# Learned estimates of DFT results for materials that may not exist

crystal & symmetry & method & modulus of rigidity (G) [GPa] \\
\hline
orthorhombic RePdOsIr & Amm2 & ML-r2SCAN & 164 \\
Sr3Cu3Cr & Cmcm & ML-r2SCAN & 17.7 \\